# Learned estimates of DFT results (not simulated directly)

tetragonal SrRuFeSn₂ in #129
functional: ML-DFT-r2SCAN
cohesive energy with spin-orbit coupling: 3.97 eV/atom

orthorhombic CuMg₃Sn₂Po₈ in #61
functional: ML-DFT-r2SCAN
cohesive energy with spin-orbit coupling: 2.23 eV/atom

orthorhombic YbPdGa₂ in #63
functional: ML-DFT-r2SCAN
cohesive energy with spin-orbit coupling: 3.72 eV/atom

trigonal CuCoTe₂ in #156
functional: ML-r2SCAN+rVV10
cohesive energy with spin-orbit coupling: 3.38 eV/atom

BaCu2SbP in P4/nmm
functional: ML-DFT-r2SCAN
cohesive energy with spin-orbit coupling: 3.73 eV/atom

tetragonal Zn₂Si₂Bi₄Ir₃Rh₃ in #107
functional: ML-DFT-r2SCAN
cohesive energy with spin-orbit coupling: 4.14 eV/atom

rhombohedral CuSc₂InS₄ in #160
functional: ML-DFT-r2SCAN
cohesive energy with spin-orbit coupling: 4.71 eV/atom

Pd11Si10 in I4/mmm
functional: ML-DFT-r2SCAN
cohesive energy with spin-orbit coupling: 4.81 eV/atom

La2AlGeO6 in C2/m
functional: ML-DFT-r2SCAN
cohesive energy with spin-orbit coupling: 6.29 eV/atom

Y4FeIn3 in P4/mmm
functional: ML-DFT-r2SCAN
cohesive energy with spin-orbit coupling: 3.92 eV/atom

tetragonal Au₄SnAl₂As in #139
functional: ML-r2SCAN+rVV10
cohesive energy with spin-orbit coupling: 3.78 eV/atom

TiIrZn in Cmcm
functional: ML-DFT-r2SCAN
cohesive energy with spin-orbit coupling: 4.87 eV/atom

orthorhombic Ba₂Ir₂Cu in #71
functional: ML-DFT-r2SCAN
cohesive energy with spin-orbit coupling: 4.32 eV/atom

cubic NaCs₂InF₆ in #225
functional: ML-DFT-r2SCAN
cohesive energy with spin-orbit coupling: 4.02 eV/atom

orthorhombic Y₄Se₃S in #47
functional: ML-r2SCAN+rVV10
cohesive energy with spin-orbit coupling: 5.61 eV/atom

V4Bi12PdPt7 in Cmmm
functional: ML-DFT-r2SCAN
cohesive energy with spin-orbit coupling: 3.54 eV/atom

Li2PbSiO4 in Pmmn
functional: ML-DFT-r2SCAN
cohesive energy with spin-orbit coupling: 4.95 eV/atom

ThRh3Au2 in Cmmm
functional: ML-DFT-r2SCAN
cohesive energy with spin-orbit coupling: 5.23 eV/atom

triclinic Ag₈Hf₄SbO₄(PO₄)₇ in #1
functional: ML-DFT-r2SCAN
cohesive energy with spin-orbit coupling: 5.38 eV/atom

Hf2Mg2Sc10Ir5 in I4/mmm
functional: ML-DFT-r2SCAN
cohesive energy with spin-orbit coupling: 5.29 eV/atom

Y2NiAu3Zn4 in P-4m2
functional: ML-DFT-r2SCAN
cohesive energy with spin-orbit coupling: 3.43 eV/atom

hexagonal Ba₂Cu₂AsP in #187
functional: ML-DFT-r2SCAN
cohesive energy with spin-orbit coupling: 3.92 eV/atom

orthorhombic YAl₄GaGeRh in #38
functional: ML-DFT-r2SCAN
cohesive energy with spin-orbit coupling: 4.35 eV/atom

tetragonal Nb₅Si₅SbTe₁₂ in #139
functional: ML-r2SCAN+rVV10
cohesive energy with spin-orbit coupling: 4.16 eV/atom